{"formula": "Ba0.5Sr0.5Hf0.75Ti0.25O3–CaHfO3 heterointerface, pseudomorphic on KNbO3(001)", "xc": "an ML model of a dielectric-dependent hybrid with spin–orbit coupling", "remark": "this method failed a lab check", "conduction band offset E_c(second layer) − E_c(first layer) [eV]": 1.83}
{"formula": "YAlO3–NaSbO3 heterointerface, pseudomorphic on LaAlO3(001)", "xc": "an ML model of a dielectric-dependent hybrid with spin–orbit coupling", "remark": "this method failed a lab check", "conduction band offset E_c(second layer) − E_c(first layer) [eV]": -3.80}
{"formula": "β-Al1.5In0.5O3–β-Al0.75In0.25GaO3 heterointerface, pseudomorphic on β-Al0.75In0.5Ga0.75O3(001)", "xc": "an ML model of a dielectric-dependent hybrid with spin–orbit coupling", "remark": "this method failed a lab check", "conduction band offset E_c(second layer) − E_c(first layer) [eV]": -0.38}
{"formula": "SrSn0.75Ge0.25O3–LaGa0.25Sc0.75O3 heterointerface, pseudomorphic on La0.5Bi0.5In0.5Y0.5O3(001)", "xc": "an ML model of a dielectric-dependent hybrid with spin–orbit coupling", "remark": "this method failed a lab check", "conduction band offset E_c(second layer) − E_c(first layer) [eV]": 3.10}